# Estimates from a network trained on simulations for real and hypothetical materials (not first-principles results)

When MgHgZn2Se4 (magnesium mercury zinc selenide) (I-4, tetragonal) is calculated with ML-r2SCAN and PBEsol+U, the total (electronic + ionic) dielectric constant is 11.6.
When ordered Hg0.5Zn0.5Te (R3m, rhombohedral) is calculated with ML-HSE06+D3, the total (electronic + ionic) dielectric constant is 13.7.
When Sr2Ti3B6O17 (P2/c, monoclinic) is calculated with ML-r2SCAN, the total (electronic + ionic) dielectric constant is 14.6.
When ZnMg2Sb2 (zinc magnesium antimonide) (I4/mmm, tetragonal) is calculated with ML-r2SCANh, the total (electronic + ionic) dielectric constant is 32.3.
When GdSc3O6 (Ibca) is calculated with ML-PBE0, the total (electronic + ionic) dielectric constant is 16.6.
We ran ML-r2SCAN and HSE06 on HfAuF6 (P-1) and found that its total (electronic + ionic) dielectric constant is 6.8.
When Ac4B3SbO13 (C2/m, monoclinic) is calculated with ML-r2SCAN, the total (electronic + ionic) dielectric constant is 15.9.
We ran ML-r2SCAN+U and HSE06 on MnPaTiO6 (manganese protactinium titanium oxide) (C2/c, monoclinic) and found that its total (electronic + ionic) dielectric constant is 29.3.